Estimated by a model fitted to DFT

Task: estimate the estimated r²SCAN+rVV10 result for a LaMg2(110) [Fd-3m]/HfB2(10-11) [P6/mmm] junction.
Answer: work of separation 2.79 J/m²

Q: What does estimated r²SCAN+rVV10 give for a Hf(0001) [P6_3/mmc]/Cu3Au(111) [Pm-3m] junction?
A: The work of separation is 3.92 J/m².

Q: What does estimated r²SCAN+rVV10 give for an Os(0001) [P6_3/mmc]/CdS(110) [F-43m] junction (remark: this method failed a lab check: work of separation)?
A: The work of separation is 1.93 J/m².

Q: What does estimated r²SCAN+rVV10 give for a Re(10-11) [P6_3/mmc]/NbAs(101) [I4_1md] junction?
A: The work of separation is 4.29 J/m².

Q: What does estimated r²SCAN+rVV10 give for Im-3m Ta(110) on P63/mcm Y5Si3(0001)?
A: The work of separation is 3.21 J/m².

Task: estimate the estimated r²SCAN+rVV10 result for Zn(0001) in contact with La2O3(0001) (A-type sesquioxide type) (remark: this method failed a lab check: a work of adhesion's change between two substrates).
Answer: work of separation 0.62 J/m²

Q: What does estimated r²SCAN+rVV10 give for a Pd(110) [Fm-3m]/LaRhO3(001) [Pnma] junction (remark: this method failed a lab check: work of separation)?
A: The work of separation is 2.18 J/m².

Q: What does estimated r²SCAN+rVV10 give for an Ac(110) [Fm-3m]/YGe3(010) [Cmcm] junction?
A: The work of separation is 2.77 J/m².

Task: estimate the estimated r²SCAN+rVV10 result for a Ga(001) [Cmce]/NdSF(001) [P4/nmm] junction (remark: this method failed a lab check: work of separation).
Answer: work of separation 0.73 J/m²

Q: What does estimated r²SCAN+rVV10 give for Pm-3m SrHg(100) on P63mc ZnS(10-10) [4H polytype] (remark: this method failed a lab check: work of separation)?
A: The work of separation is 1.46 J/m².

Q: What does estimated r²SCAN+rVV10 give for a LaZn(110) [Pm-3m]/SrTiO3(110) [Pm-3m] junction (remark: this method failed a lab check: work of separation)?
A: The work of separation is 2.25 J/m².

Q: What does estimated r²SCAN+rVV10 give for a LaBi(100) [Fm-3m]/TaRu(111) [P4/mmm] junction?
A: The work of separation is 2.33 J/m².

Q: What does estimated r²SCAN+rVV10 give for a LuIr2(111) [Fd-3m]/LaRh2(111) [Fd-3m] junction?
A: The work of separation is 4.07 J/m².

Task: estimate the estimated r²SCAN+rVV10 result for Cmcm MgTi2O5(110) on Pnnm FeP2(010).
Answer: work of separation 1.07 J/m²

Q: What does estimated r²SCAN+rVV10 give for a MnIr(112) [P4/mmm]/RuSi(110) [P2_13] junction (remark: this method failed a lab check: work of separation)?
A: The work of separation is 4.25 J/m².

Q: What does estimated r²SCAN+rVV10 give for a Pd7Se4(010) [P2_12_12]/CaGeN2(100) [I-42d] junction (remark: this method failed a lab check: work of separation)?
A: The work of separation is 1.87 J/m².